Estimates for ideal, clean interfaces

| formula | method | remark | result |
|---|---|---|---|
| Pm-3m ThTe(110) on P63/mmc Mg(0001) | estimated r2SCAN+rVV10 | - | work per unit area to separate the interface into two free surfaces 1.15 J/m^2 |
| tetragonal Ca$_2$ZnN$_2$(001)/cubic MgTe$_2$(100) interface | estimated r2SCAN+rVV10 | - | work per unit area to separate the interface into two free surfaces 0.51 J/m^2 |
| NaCl-type ThGe(100)/cuprite Cu$_2$O(110) interface | estimated r2SCAN+rVV10 | this method failed a lab check: work of separation | work per unit area to separate the interface into two free surfaces 2.38 J/m^2 |
| orthorhombic Pd$_2$B(110)/tetragonal AgInSe$_2$(101) interface | estimated r2SCAN+rVV10 | this method failed a lab check: work of separation | work per unit area to separate the interface into two free surfaces 1.35 J/m^2 |
| 1T'-MoTe$_2$(001)/hexagonal GaN(10-10) interface | estimated r2SCAN+rVV10 | this method failed a lab check: work of separation | work per unit area to separate the interface into two free surfaces 0.45 J/m^2 |
| orthorhombic LaInO$_3$(110)/zircon-type HfSiO$_4$(101) interface | estimated r2SCAN+rVV10 | - | work per unit area to separate the interface into two free surfaces 1.68 J/m^2 |
| Cu(111)/Mo-terminated A15-structured Mo$_3$Si(110) interface | estimated r2SCAN+rVV10 | this method has passed no lab check, and failed one on pairs that react | reversible work per unit area to separate the interface into two free surfaces 4.1 J/m^2 |
| antifluorite Na$_2$Te(111)/rhombohedral Th$_3$N$_4$(0001) interface | estimated r2SCAN+rVV10 | - | work per unit area to separate the interface into two free surfaces 0.39 J/m^2 |
| cubic YIr$_2$(100)/tetragonal Sr$_4$As$_2$O(001) interface | estimated r2SCAN+rVV10 | this method failed a lab check: work of separation | work per unit area to separate the interface into two free surfaces 1.74 J/m^2 |
| monoclinic Pt$_5$Se$_4$(001)/trigonal Sc$_2$C(01-11) interface | estimated r2SCAN+rVV10 | - | work per unit area to separate the interface into two free surfaces 2.23 J/m^2 |
| bcc W(100)/tetragonal ZnSnP$_2$(110) interface | estimated r2SCAN+rVV10 | this method failed a lab check: work of separation | work per unit area to separate the interface into two free surfaces 3.45 J/m^2 |
| P63/mmc Re(0001) on Pm-3m HoMg(110) | estimated r2SCAN+rVV10 | - | work per unit area to separate the interface into two free surfaces 3.41 J/m^2 |
| cubic C(111)/cubic GeTe(110) interface | estimated r2SCAN+rVV10 | - | work per unit area to separate the interface into two free surfaces 2.6 J/m^2 |
| I4/mmm WSi2(001) on Fm-3m CeO2(110) | estimated r2SCAN+rVV10 | this method failed a lab check: work of separation | work per unit area to separate the interface into two free surfaces 1.82 J/m^2 |
| orthorhombic Y$_4$C$_5$(110)/hexagonal YCu$_5$(10-10) interface | estimated r2SCAN+rVV10 | - | work per unit area to separate the interface into two free surfaces 2.09 J/m^2 |
| cubic SrHg(110)/bcc Cr(100) interface | estimated r2SCAN+rVV10 | - | work per unit area to separate the interface into two free surfaces 1.58 J/m^2 |
| cubic LaRu$_2$(100)/cubic Rb$_2$S(110) interface | estimated r2SCAN+rVV10 | this method failed a lab check: work of separation | work per unit area to separate the interface into two free surfaces 1.11 J/m^2 |
| Cmcm LaRh(001) on I4/mmm Ba4As2O(101) | estimated r2SCAN+rVV10 | this method failed a lab check: work of separation | work per unit area to separate the interface into two free surfaces 1.05 J/m^2 |
| rhombohedral NaLuS$_2$(10-14)/cubic MgAl$_2$O$_4$(100) interface | estimated r2SCAN+rVV10 | - | work per unit area to separate the interface into two free surfaces 1.52 J/m^2 |
| hexagonal YB$_2$(10-10)/hexagonal NiSb(10-11) interface | estimated r2SCAN+rVV10 | - | work per unit area to separate the interface into two free surfaces 3.58 J/m^2 |
| rhombohedral MoS$_2$(0001)/orthorhombic MgSiN$_2$(010) interface | estimated r2SCAN+rVV10 | - | work per unit area to separate the interface into two free surfaces 0.39 J/m^2 |
| cubic TiW(110) [bcc (110)]/cubic InSb(100) interface | estimated r2SCAN+rVV10 | this method failed a lab check: work of separation | work per unit area to separate the interface into two free surfaces 2.32 J/m^2 |
| tetragonal Zr$_2$Ni(211)/rhombohedral Ni$_3$S$_2$(10-11) interface | estimated r2SCAN+rVV10 | - | work per unit area to separate the interface into two free surfaces 3.62 J/m^2 |
| cubic Na$_2$Se(110)/cubic CdTe(100) interface | estimated r2SCAN+rVV10 | - | work per unit area to separate the interface into two free surfaces 0.54 J/m^2 |
| hexagonal TiSe(10-10)/β′-TaRu(110) interface | estimated r2SCAN+rVV10 | - | work per unit area to separate the interface into two free surfaces 2.58 J/m^2 |
| P63/mmc Zr(10-11) on P42/m La2Pd2O5(100) | estimated r2SCAN+rVV10 | this method failed a lab check: work of separation | work per unit area to separate the interface into two free surfaces 3.45 J/m^2 |
| rhombohedral ScBO$_3$(10-14)/rhombohedral CaMgC$_2$O$_6$(10-14) interface | estimated r2SCAN+rVV10 | - | work per unit area to separate the interface into two free surfaces 1.75 J/m^2 |
| P4/mmm TiAl(101) on P-31c Ti6O(0001) | estimated r2SCAN+rVV10 | - | work per unit area to separate the interface into two free surfaces 4.43 J/m^2 |
| cubic TmAu(110)/rhombohedral InSe(0001) interface | estimated r2SCAN+rVV10 | this method failed a lab check: work of separation | work per unit area to separate the interface into two free surfaces 1.12 J/m^2 |
| Au(111)/andalusite-structured Al$_2$SiO$_5$(001) interface | estimated r2SCAN+rVV10 | this method failed a lab check: a work of adhesion's change between two substrates | reversible work per unit area to separate the interface into two free surfaces 0.65 J/m^2 |
| hexagonal MgB$_2$(10-11)/rutile RuO$_2$(101) interface | estimated r2SCAN+rVV10 | - | work per unit area to separate the interface into two free surfaces 3.58 J/m^2 |
| Pb(001)/TiO$_2$(101) (anatase type) interface | estimated r2SCAN+rVV10 | this method failed a lab check: a work of adhesion's change between two substrates | reversible work per unit area to separate the interface into two free surfaces 0.44 J/m^2 |